Machine-learning estimates, not calculations

{"formula": "YAg(111) (Pm-3m) on a Cu3Ge(100) (Pmmn) substrate", "xc": "ML-predicted r2SCAN+rVV10", "work of separation [J/m²]": 2.36}
{"formula": "NiSb(0001) (P6_3/mmc) on a La2O3(0001) (P-3m1) substrate", "xc": "ML-predicted r2SCAN+rVV10", "remark": "this method failed a lab check: work of separation", "work of separation [J/m²]": 2.18}
{"formula": "Fd-3m Bi2Ir2O7(110) on Fm-3m Pd(111)", "xc": "ML-predicted r2SCAN+rVV10", "work of separation [J/m²]": 2.36}
{"formula": "HoTl(110) (Pm-3m) on a PrMg2(111) (Fd-3m) substrate", "xc": "ML-predicted r2SCAN+rVV10", "work of separation [J/m²]": 1.92}
{"formula": "Hf2Ge(101) (I4/mcm) on a CdS(10-10) (P6_3mc) substrate", "xc": "ML-predicted r2SCAN+rVV10", "remark": "this method failed a lab check: work of separation", "work of separation [J/m²]": 1.58}
{"formula": "YbSi2(10-11) (P6/mmm) on a Co2MnSi(110) (Fm-3m) substrate", "xc": "ML-predicted r2SCAN+rVV10", "work of separation [J/m²]": 3.06}
{"formula": "V8N(110) (P4_2/mnm) on a ZnTe(110) (F-43m) substrate", "xc": "ML-predicted r2SCAN+rVV10", "remark": "this method failed a lab check: work of separation", "work of separation [J/m²]": 2.11}
{"formula": "GaAs(111)B (F-43m) on a PbTe(111) (Fm-3m) substrate", "xc": "ML-predicted r2SCAN+rVV10", "work of separation [J/m²]": 0.82}